Values estimated by a neural network for possibly hypothetical materials

[ML-r²SCAN+rVV10] ordered SnTeSe3.5S0.5 (C2/m, no. 12): electron effective mass = 0.28 m_0
[an ML model of a dielectric-dependent hybrid + spin-orbit coupling] BaSnO3/KTaO3 on Ca0.5Pb0.5Hf0.25Sn0.75O3(001) (remark: this method failed a lab check): Ec(KTaO3) - Ec(BaSnO3) = 0.56 eV
[ML-DFT-HSE06] Sr5Nb4O15 (P-3m1), Nb vacancy (remark: further charges may be stable): (+/0) donor level above the valence band = 1.04 eV
[ML-r²SCAN with HSE06 band edges] TiFe2Ga/GaAs (110) (remark: this method failed a lab check): Schottky barrier height for electrons = 0.44 eV
[ML-r²SCAN with HSE06's shift] amorphous Ti64Hf26Pb10 oxide (remark: a learned potential made the glass; this method failed a lab check): estimated Tauc gap = 3.94 eV
[ML-r²SCAN+rVV10] non-crystalline Si-Ta-Al-O (cation ratio Si:Ta:Al = 67:28:5) (remark: a learned potential made the glass): density (d) = 3.76 g/cm³
[ML-DFT-r2SCAN] Be2Sn5Sb8 (P21/m): bulk elastic modulus = 42.4 GPa
[ML-DFT-r2SCAN] Cs5Li4Bi7Te3O12 (P6_3cm, no. 185): effective mass of holes = 2.97 m_0